Surrogate-model predictions

When the Im-3m iron (110)/I4/mmm Ba4As2O (001) interface is calculated with ML-r²SCAN+rVV10 (remark: this method failed a lab check: work of separation), the work of separation is 1.4 J/m².
We ran ML-r²SCAN+rVV10 on the Fm-3m palladium (110)/P6/mmm niobium diboride (0001) interface and found that its work of separation is 5.3 J/m².
We ran ML-r²SCAN+rVV10 on the P-4m2 CdZnTe2 (100) [zincblende (110)]/Pm-3m lead titanate (110) interface and found that its work of separation is 0.6 J/m².
We ran ML-r²SCAN+rVV10 on the P63/mmc AuSn (10-10)/Pm-3m ZrRh3 (100) interface and found that its work of separation is 2.9 J/m².
When the I41/amd yttrium disilicide (001)/P63/mmc cobalt (0001) interface is calculated with ML-r²SCAN+rVV10, the work of separation is 3.4 J/m².
We ran ML-r²SCAN+rVV10 on Pbcn W2C(010) on Pmmn CuTe(001) and found that its work of separation is 1.6 J/m².
When the P-3m1 Ni2In3 (10-10)/Fm-3m strontium fluoride (110) interface is calculated with ML-r²SCAN+rVV10 (remark: this method failed a lab check: work of separation), the work of separation is 0.4 J/m².
We ran ML-r²SCAN+rVV10 on copper (001)/Al-terminated aluminium diboride-structured aluminum diboride (0001) (remark: this method has passed no lab check, and failed one on pairs that react) and found that its work of separation is 3.4 J/m².
We ran ML-r²SCAN+rVV10 on P21/m TiS3(10-1) on R-3m CdCl2(0001) and found that its work of separation is 0.2 J/m².
When the I4/mcm pentamolybdenum trisilicide (101)/R-3m RbHoO2 (0001) interface is calculated with ML-r²SCAN+rVV10 (remark: this method failed a lab check: work of separation), the work of separation is 0.5 J/m².
When the Fd-3m magnesium scandium sulfide (110)/I41/a barium molybdate (101) interface is calculated with ML-r²SCAN+rVV10, the work of separation is 0.6 J/m².
We ran ML-r²SCAN+rVV10 on P6/mmm HfB2(0001) on Pa-3 PdSb2(111) and found that its work of separation is 3.7 J/m².